According to ML-r²SCAN, AcNa3K3B2O15 (space group P3_1, trigonal) has a conduction-band effective mass parallel to the ab plane of 12.2 mₑ. At the ML-r²SCAN level, ZnBeGe2As4 (space group I-4, tetragonal) shows a conduction-band effective mass parallel to the ab plane of 0.242 mₑ. According to ML-r2SCAN+U, Fe3Nd4O8 (space group I4/mmm, tetragonal) has a conduction-band effective mass parallel to the ab plane of 0.85 mₑ. According to ML-r2SCAN+rVV10, Li2KBr3 (space group I4/mmm, tetragonal) has a conduction-band effective mass parallel to the ab plane of 0.39 mₑ. At the ML-r²SCAN level, K3Cl2F (space group I4/mmm, tetragonal) shows a conduction-band effective mass parallel to the ab plane of 0.48 mₑ. At the ML-r²SCAN level, InNa2LiF6 (space group R3, rhombohedral) shows a conduction-band effective mass parallel to the ab plane of 0.69 mₑ. At the ML-r²SCAN level, Ta2MgSr3O9 (space group P-3m1, trigonal) shows a conduction-band effective mass parallel to the ab plane of 0.76 mₑ. According to ML-r2SCAN+U, Nb3FeO6 (space group R-3, rhombohedral) has a conduction-band effective mass parallel to the ab plane of 5.2 mₑ.